{"compound": "CuZn(110) on B-ended AlB2(10−14) (aluminium diboride structure)", "method": "ML-r2SCAN+rVV10", "remark": "this method failed a lab check", "interface separation energy [J m-2]": 2.5}
{"compound": "Ag(111)/NaTaO3(010) stack", "method": "ML-r2SCAN+rVV10", "remark": "this method failed a lab check", "interface separation energy [J m-2]": 0.5}
{"compound": "AgMg(110)/BaWO4(001) stack", "method": "ML-r2SCAN+rVV10", "remark": "this method failed a lab check", "interface separation energy [J m-2]": 0.6}
{"compound": "Au(111)/VC(110) stack", "method": "ML-r2SCAN+rVV10", "remark": "this method failed a lab check", "interface separation energy [J m-2]": 2.7}
{"compound": "Sr(001)/NiSi2(110) stack", "method": "ML-r2SCAN+rVV10", "remark": "this method failed a lab check", "interface separation energy [J m-2]": 1.9}
{"compound": "Ni(111)/NbO(110) stack", "method": "ML-r2SCAN+rVV10", "remark": "this method failed a lab check", "interface separation energy [J m-2]": 3.4}
{"compound": "Pt3Sn(111) on NbSi2(11−21) (C40 structure)", "method": "ML-r2SCAN+rVV10", "remark": "this method failed a lab check", "interface separation energy [J m-2]": 3.5}
{"compound": "Al(111)/Pb-terminated PbTiO3(100) stack", "method": "ML-r2SCAN+rVV10", "remark": "this method failed a lab check", "interface separation energy [J m-2]": 0.7}
{"compound": "Ag(001)/NaF(110) stack", "method": "ML-r2SCAN+rVV10", "remark": "this method failed a lab check", "interface separation energy [J m-2]": 0.5}
{"compound": "CuAu(101)/ε-TaN-structured TaN(10−11) stack", "method": "ML-r2SCAN+rVV10", "remark": "this method failed a lab check", "interface separation energy [J m-2]": 2.5}
{"compound": "Sb(0001)/C-terminated WC(0001) stack", "method": "ML-r2SCAN+rVV10", "remark": "this method failed a lab check", "interface separation energy [J m-2]": 1.7}
{"compound": "CuZn(110)/LaGaO3(010) stack", "method": "ML-r2SCAN+rVV10", "remark": "this method failed a lab check", "interface separation energy [J m-2]": 2.0}
{"compound": "Rh(111) on TiSi2(111) (C49 structure)", "method": "ML-r2SCAN+rVV10", "remark": "this method failed a lab check", "interface separation energy [J m-2]": 4.6}
{"compound": "In(101)/diamond-structured C(001) stack", "method": "ML-r2SCAN+rVV10", "remark": "this method failed a lab check", "interface separation energy [J m-2]": 2.1}
{"compound": "Al(111)/NbC(001) stack", "method": "ML-r2SCAN+rVV10", "remark": "this method failed a lab check", "interface separation energy [J m-2]": 1.8}
{"compound": "Ag(111) on B-ended YB2(0001) (aluminium diboride structure)", "method": "ML-r2SCAN+rVV10", "remark": "this method failed a lab check", "interface separation energy [J m-2]": 2.9}
{"compound": "TiAl(101)/ZrSi(210) stack", "method": "ML-r2SCAN+rVV10", "remark": "this method failed a lab check", "interface separation energy [J m-2]": 3.0}
{"compound": "Ba(110)/HfGeO4(001) stack", "method": "ML-r2SCAN+rVV10", "remark": "this method failed a lab check", "interface separation energy [J m-2]": 1.6}
{"compound": "W(110)/ZnO(10−10) stack", "method": "ML-r2SCAN+rVV10", "remark": "this method failed a lab check", "interface separation energy [J m-2]": 2.4}
{"compound": "CuZn(110)/Li3PO4(010) stack", "method": "ML-r2SCAN+rVV10", "remark": "this method failed a lab check", "interface separation energy [J m-2]": 0.5}
{"compound": "TiN(001)/BaSO4(001) stack", "method": "ML-r2SCAN+rVV10", "remark": "this method failed a lab check", "interface separation energy [J m-2]": 0.5}
{"compound": "Pb(111) on B-ended TiB2(0001) (aluminium diboride structure)", "method": "ML-r2SCAN+rVV10", "remark": "this method failed a lab check", "interface separation energy [J m-2]": 2.1}
{"compound": "Pd(001)/La2O3(0001) stack", "method": "ML-r2SCAN+rVV10", "remark": "this method failed a lab check", "interface separation energy [J m-2]": 1.4}
{"compound": "Ga(010)/MoN(10−11) stack", "method": "ML-r2SCAN+rVV10", "remark": "this method failed a lab check", "interface separation energy [J m-2]": 2.5}